monoclinic C$_{14}$H$_8$N$_2$S$_2$ (#14) by ML-r2SCAN+rVV10 and r2SCAN → total IR intensity 1807 km/mol